These calculated values have been blurred a little, so none is exact

approximate HSE06 gives Mg replacing a Si atom paired with S substituting for C in 4H-SiC (remark: at or just beyond a band edge in HSE06) a transition level above valence band (+2/+1) of 0.02 eV.